Machine-learning estimates, not calculations

formula & theory & remark & work of separation [J/m²] \\
\hline
Pnnm CuSe2(101) on Fm-3m HfN(100) & ML-r2SCAN+rVV10 & - & 2.38 \\
orthorhombic CoB(210)/L12 VRh3(110) stack & ML-r2SCAN+rVV10 & - & 4.65 \\
tetragonal CoGa3(111)/tetragonal WSi2(110) stack & ML-r2SCAN+rVV10 & - & 2.74 \\
cubic TbHg(100)/cubic Laves phase YNi2(110) stack & ML-r2SCAN+rVV10 & - & 3.24 \\
I-42m V3S(110) on P42/mnm MnF2(100) & ML-r2SCAN+rVV10 & this method failed a lab check: work of separation & 1.36 \\
cubic TmAu(100)/orthorhombic ZrPtGe(100) stack & ML-r2SCAN+rVV10 & - & 3.6 \\
bcc Nb(110)/cubic CdS(111)A stack & ML-r2SCAN+rVV10 & this method failed a lab check: work of separation & 2.71 \\
cubic TmAu(110)/orthorhombic Ag2BaSnS4(001) stack & ML-r2SCAN+rVV10 & this method failed a lab check: work of separation & 1.77 \\
tetragonal BaNb7O9(001)/cubic FeSi(110) stack & ML-r2SCAN+rVV10 & this method failed a lab check: work of separation & 1.6 \\
tetragonal TaAs(001)/cubic PbTiO3(100) stack & ML-r2SCAN+rVV10 & this method failed a lab check: work of separation & 2.11 \\
orthorhombic Ru2Si(001)/orthorhombic CoGe2(201) stack & ML-r2SCAN+rVV10 & - & 3.36 \\
hexagonal NiAs(10-10)/hexagonal BaAg5(11-21) stack & ML-r2SCAN+rVV10 & - & 1.66 \\